intermetallic NiCoZn [P4/nmm, no. 129] by ML-r²SCAN -> unscreened plasma energy of free electrons 6.18 eV
Nb4AlN2As [P-6m2, no. 187] by ML-r²SCAN -> unscreened plasma energy of free electrons 4.44 eV
Ti2P [I4/mmm] by ML-r²SCAN -> unscreened plasma energy of free electrons 3.57 eV
intermetallic Mg4TiZn5 [P4/mmm, no. 123] by ML-r²SCAN -> unscreened plasma energy of free electrons 5.33 eV
scandium cerium oxide Sc3CeO [Pm-3m, no. 221] by ML-r2SCAN+rVV10 -> unscreened plasma energy of free electrons 2.49 eV
intermetallic NiIrZn [C2/m, no. 12] by ML-r²SCAN -> unscreened plasma energy of free electrons 4.27 eV
Y6Sc4Sn2GeSe6 [C2/m, no. 12] by ML-r²SCAN -> unscreened plasma energy of free electrons 3.25 eV
intermetallic MgZrZnIn [Pmmm, no. 47] by ML-r²SCAN -> unscreened plasma energy of free electrons 4.44 eV
ruthenium arsenide Ru7As [Fm-3m, no. 225] by ML-r²SCAN -> unscreened plasma energy of free electrons 5.97 eV
La3Zn6Ag8Bi9 [Immm] by ML-r²SCAN -> unscreened plasma energy of free electrons 2.69 eV
intermetallic Mg2PdAl8 [P4/mmm, no. 123] by ML-r²SCAN -> unscreened plasma energy of free electrons 7.13 eV
intermetallic Mg2AgPd9 [P4/mmm, no. 123] by ML-r²SCAN -> unscreened plasma energy of free electrons 5.20 eV